# Estimates from a network trained on simulations for materials that may not exist (not calculations)

formula; functional; remark; electron barrier [eV]
AuSn(0001) (P6_3/mmc)/BaCu2S2(001) (Pnma) Schottky contact; ML-r²SCAN+rVV10 with HSE06 band edges; this method failed a lab check; 1.43
ScAl3(110) (Pm-3m)/Te(10-10) (P3_121) Schottky contact; ML-r²SCAN+rVV10 with HSE06 band edges; this method failed a lab check; 0.30
Ra(110) (Im-3m)/SrZrO3(101) (Pnma) Schottky contact, coincidence cell 2; ML-r²SCAN+rVV10 with HSE06 band edges; this method failed a lab check; 0.32
CuTe(001) (Pmmn)/BaTiF6(11-20) (R-3m) Schottky contact; ML-r²SCAN+rVV10 with HSE06 band edges; this method failed a lab check; 1.02
FeCo(110) (Pm-3m)/BAs(111)A (F-43m) Schottky contact, coincidence cell 4; ML-r²SCAN+rVV10 with HSE06 band edges; this method failed a lab check; 1.20
Pnma Ru2Si(010) on R-3c GaF3(11-20); ML-r²SCAN+rVV10 with HSE06 band edges; this method failed a lab check; 1.77
R-3m PtCoO2(0001) on C2/c Y2SiO5(20-1); ML-r²SCAN+rVV10 with HSE06 band edges; this method failed a lab check; 3.00
Ni2Si(001) (Pnma)/SrCu2O2(100) (I4_1/amd) Schottky contact; ML-r²SCAN+rVV10 with HSE06 band edges; this method failed a lab check; 1.56
Au(100) (Fm-3m)/GaAs(110) (F-43m) Schottky contact; ML-r²SCAN+rVV10 with HSE06 band edges; this method failed a lab check; 0.81
Fm-3m PtSn2(110) on P63/mmc K3P(10-10); ML-r²SCAN+rVV10 with HSE06 band edges; this method failed a lab check; 0.42
Pm-3m TmIn3(100) on Pnnm CaCl2(010); ML-r²SCAN+rVV10 with HSE06 band edges; "this method failed a lab check; 4f levels left out"; 2.09
HfSiS(001) (P4/nmm)/BaCl2(101) (Pnma) Schottky contact; ML-r²SCAN+rVV10 with HSE06 band edges; this method failed a lab check; 2.73
FeCo(110) (Pm-3m)/RbI(100) (Fm-3m) Schottky contact; ML-r²SCAN+rVV10 with HSE06 band edges; this method failed a lab check; 1.53
P-62m Pd2Si(10-10) on P-4m2 AlInAs2(100) [zincblende (110)]; ML-r²SCAN+rVV10 with HSE06 band edges; this method failed a lab check; 0.70
NbN(10-10) (P-6m2)/CaHI(001) (P4/nmm) Schottky contact; ML-r²SCAN+rVV10 with HSE06 band edges; this method failed a lab check; 2.93
MnGa(001) (P4/mmm)/GdVO4(110) (I4_1/amd) Schottky contact; ML-r²SCAN+rVV10 with HSE06 band edges; "this method failed a lab check; 4f levels left out"; 0.51